Estimated by a model fitted to DFT

Q: What does ML-estimated r2SCAN+rVV10 give for P6222 NbSi2(10-10) on P4/mbm Ta3B2(100)?
A: The work of separation is 5.08 J m⁻².

Task: estimate the ML-estimated r2SCAN+rVV10 result for a trigonal Ti<sub>2</sub>O (0001)/cubic BeSe (110) stack (remark: this method failed a lab check: work of separation).
Answer: work of separation 2.19 J m⁻²